Estimates, from a fitted model

# ML-estimated average atomic volume [Å³ per atom]; ML-estimated thermal expansion coefficient α [10⁻⁶/K]; ML-estimated Debye temperature Θ_D [K]; ML-estimated temperature of fusion [kelvin]; ML-estimated modulus of elasticity [GPa]
FeMgO₅Y₂: 11.9 9.3 510 2100 180
AlN5O14: 12.9 25.6 300 410 26
CuLa₂MnO₆: 11.8 11.3 390 1900 150
FeH8C4Cl3O: 12.3 25.3 260 400 17
CGeLaRu₂: 16.6 8.6 330 1800 180
orthorhombic ErLiTe₃Zn (Cmcm): 28 17.0 190 1300 45
KHCN5: 13.1 38.9 310 610 25
Li₂ORu₂Ti₂: 12.5 12.3 410 1600 180
Cs₃H₂O₁₀Si₃Tb: 16.2 15.6 300 1300 61
BBr₂C₂Nd₃: 21 13.5 260 1600 90
Cs₄CuGe₂Na₂O₈: 18.8 18.4 240 1200 48
Cl₅Cs₃Fe: 34 29.6 150 790 19
Ag₁₂Cs₆Eu₄Se₁₃: 29 23.8 150 1200 36
Al₄Ge₅Mn₂O₁₈: 13.8 2.3 460 1700 100
Li2VReH4O8: 10.4 19.3 360 780 51
As₂CaO₉Sr₃: 14.5 12.3 420 1900 110
InSTe: 27 14.7 200 1000 43
As₁₈H₁₁: 18.6 21.8 210 460 28
SrLaCuBO5: 12.2 12.7 430 1800 160
AgHfNaSe3 (Pnma): 23 17.0 180 1200 49
Ag₂Eu₃Si₇: 21 12.7 310 1300 100
Ni₉Si₄: 10.9 13.3 440 1500 200
triclinic VZnH₁₄O₈F₃.₆I₀.₄ (P1̄): 9.6 23.2 340 510 31
trigonal Sc₂Ga₀.₀₅C₀.₉₅Cl₂ (P3̄m1): 18.5 14.6 380 1500 77
MnPrSi₃: 17.0 12.9 400 1500 170
HoGa2Ir: 18.0 11.4 250 1700 120
Hg₂N₂OZn₂: 15.3 12.4 210 1000 78
B₂Se₇SiSr₂: 24 15.2 230 1100 47
Ce3BC2Br2 (Pnma): 21 12.4 260 1800 90
orthorhombic Br₇Ce₂K (Pnma): 33 25.5 160 950 26
hexagonal NdPbTi (P6₃mc): 25 11.4 210 1700 80
LaSb₃Zn₃: 26 13.2 240 1200 72